crystal & symmetry & system & method & remark & result \\
\hline
rhombohedral Ac2NiCoO6 & R-3 & - & ML-DFT-r2SCAN & - & predicted band gap 0.0 eV \\
YB4 (100)/Si3Ge (110) [diamond structure (100)] interface & - & - & ML-r²SCAN+rVV10 with HSE06 band edges & this method failed a lab check & n-type Schottky barrier 0.4 eV \\
orthorhombic BeGa2Te2 & Pnna & - & ML-r²SCAN+rVV10 & - & electron band mass 0.3 m_e \\
Hf2TaV3O14 & R-3 & - & ML-r²SCAN+U & - & shear modulus 33 GPa \\
PdPtMn & I4mm & - & ML-DFT-r2SCAN & - & bulk modulus B_0 180 GPa \\
GaAlSb2 & P-4m2 & N on Sb's site & an ML model of the study of a defect (r²SCAN+rVV10, against HSE06's band edges) & further charges may be stable & energy of formation of the defect with the Fermi energy at the gap centre, in the growth limit that favours it 3.2 eV \\
monoclinic BiScS3 & P2_1/m & W_Sc defect & ML-DFT-HSE06 & further charges may be stable & (+/0) CTL above the VBM 1.3 eV \\
Ge1−xSnx (x = 0.0625)/Si heterostructure, (001) orientation, at the in-plane lattice constant of Si & - & - & ML-HSE06 + spin-orbit coupling & this method failed a lab check & hole barrier from Ge0.9375Sn0.0625 into Si 1.2 eV \\
glassy silicon boron oxynitride (Si0.8B0.2O1.629N0.181) & - & - & ML-DFT-r2SCAN & a learned potential made the glass & static k value 4.0 \\
cubic DyHfHg2 & Fm-3m & - & ML-PBEsol + spin-orbit coupling & - & electron-phonon resistivity at 300 K 44 uOhm cm \\
PdS2 (2L) & - & - & ML-r²SCAN+rVV10 & this method failed a lab check & work of separation 0.40 J/m² \\
Gd2Ti2O7 (110)/Lu2O3 (110) junction & - & - & ML-r²SCAN+rVV10 & this method failed a lab check & work of separation 2.1 J/m² \\
Sn(SO2)2(MnF6)2 & Fdd2 & - & ML-DFT-r2SCAN & - & effective mass of holes 24 m_e \\
amorphous As62Sc30Ti8 oxynitride with 31% N & - & - & ML-DFT-r2SCAN & a learned potential made the glass & ΔE_form -1.9 eV per atom \\
P63/mmc Ti(10-11) on Pmn21 AgCd2GaS4(100) & - & - & ML-r²SCAN+rVV10 with HSE06 band edges & this method failed a lab check & n-type Schottky barrier 0.2 eV \\
orthorhombic K2La4O4Te3 & Ima2 & - & ML-DFT-r2SCAN & - & static dielectric constant κ 16 \\
monoclinic SrCu2GeS4 & C2 & - & ML-DFT-r2SCAN & - & electron band mass 0.5 m_e \\
BaDy3Mn3InO13 & I4/mmm & - & ML-r²SCAN+U & - & high-frequency relative permittivity 6.4 \\
Be in Cu at 750 K & - & - & ML-DFT-r2SCAN & - & GB segregation free energy -0.4 eV \\
Ti2VC2N & Pmn21 & - & ML-DFT-r2SCAN & - & bulk modulus B_0 284 GPa \\
monoclinic Ga24Ge5SiO48 & C2/m & - & ML-DFT-r2SCAN & - & bulk modulus B_0 183 GPa \\
SmCrO4Br & C2/m & Cr migration by the vacancy mechanism, charge: 2, path: the easiest & ML-r²SCAN on a learned potential's paths & - & barrier height for migration 2.0 eV \\
largely disordered Ca/Al2O3, with 2 interfacial O atoms per nm² & - & - & ML-DFT-r2SCAN & a learned potential made the glass; this method failed a lab check & metal gate effective work function 3.1 eV \\
NiO (100)/PbZrO3 (001) heterojunction & - & - & ML-r²SCAN+rVV10 with HSE06 band edges & - & hole barrier from NiO into PbZrO3 0.3 eV \\